Task: estimate the ML-r²SCAN result for Hf7Si3 (I4/mcm).
Answer: predicted Eg 0.00 eV

Q: What does ML-r²SCAN give for Sc2Ag2IrPd3 (P-1)?
A: The bulk elastic modulus is 142 GPa.

Q: What does ML-r²SCAN give for TiRu on zinc oxide (10-10)?
A: The interface energy is -0.39 J/m^2.

Task: estimate the ML-r²SCAN result for PbSi3 on amorphous HfO2 (remark: a learned potential made the glass).
Answer: unrelaxed work of adhesion 1.01 J/m^2

Q: What does ML-G0W0 with spin-orbit coupling give for NaYAg3Sc3Se8 (R-3m)?
A: The predicted Eg is 2.21 eV.

Q: What does ML-r²SCAN give for the (112) surface of Fe5MgB2 (I4/mcm)?
A: The surface energy is 2.17 J/m^2.

Task: estimate the ML-r²SCAN result for Au3Cu on c-BN(110).
Answer: interface energy 3.75 J/m^2

Task: estimate the ML-HSE06 + SOC result for Al0.25Ga0.75As0.5625Sb0.4375/AlSb on Al0.75Ga0.25As(001) (remark: this method failed a lab check).
Answer: ΔEc (second layer relative to the first layer) -0.33 eV